According to ML-r2SCAN+U, a (201)-oriented surface of O6PuZr2 (P-1) has an occupied surface-state energy referenced to the valence band top of 0.205 eV.

At the ML-r2SCAN meta-GGA level, a (10-10)-oriented surface of As2CaO6 (P-31m) shows an occupied surface-state energy referenced to the valence band top of 0.68 eV.

According to ML-r2SCAN+rVV10, a (001)-oriented surface of C8H8Br2N2OSTe (P-1) has an occupied surface-state energy referenced to the valence band top of 0.154 eV.

At the ML-r2SCAN+rVV10 level, a (10-11)-oriented surface of Ba2STe (R-3m) shows an occupied surface-state energy referenced to the valence band top of 0.357 eV.